Machine-learning estimates, not calculations

estimated HSE06 predicts that W on the Mo sublattice next to Na at an interstitial site in 2H-MoS2 has a neutral-state association energy of -0.1 eV.

ML-estimated HSE06 predicts that the W_Hf-H_i complex in ferroelectric orthorhombic HfO2 (remark: shallow levels aren't counted) has a transition level above valence band (-3/-4) of 5.27 eV.

ML-estimated HSE06 predicts that a complex of one Cl atom in place of a host O atom and substitutional Si on the O site at nearest-neighbour separation in anatase TiO2 (remark: shallow levels aren't counted) has a E(+8/+7) − E_VBM of 0.26 eV.

estimated HSE06 predicts that the nearest-neighbour pair of the Cl_C substitutional defect and O on the C sublattice in 4H-SiC (remark: shallow levels aren't counted) has a 0/-1 level relative to the VBM of 2.83 eV.

ML-estimated r2SCAN gives Fe on interstitial sites carrying total charge +4 in In2O3 in Ia-3 (bixbyite) a diffusion barrier of 1.31 eV.

ML-estimated HSE06 gives a nearest-neighbor pair of a Cl interstitial and substitutional Ag on the Y sublattice in bixbyite Y2O3 a binding energy of the pair in charge state +1 of 1.28 eV.

ML-predicted r2SCAN gives the +5 state of the interstitial As atom in La2O3 in P-3m1 (hexagonal) a rate-limiting migration barrier of 1.94 eV.

ML-estimated HSE06 gives Zr on the W sublattice and Cl at an interstitial site side by side in bulk 2H-WS2 a binding energy (positive if they attract) (between neutral defects) of 1.95 eV.

estimated r2SCAN predicts that the interstitial Sn atom [-1] in Si (diamond-cubic) has a migration energy of 0.84 eV.

ML-predicted HSE06 predicts that Sc on W's site next to Ta on W's site in 2H-WSe2 has a binding energy at E_F = the valence band's top of 0.61 eV.

ML-predicted HSE06 gives the Mo_Al-S_As pair in zinc-blende AlAs (remark: shallow levels aren't counted) a transition level above valence band (+1/0) of 1.26 eV.

ML-predicted HSE06 predicts that the Cu_Si-Sr_Si pair in α-quartz SiO2 has a binding energy with the Fermi level at the valence band's top of 2 eV.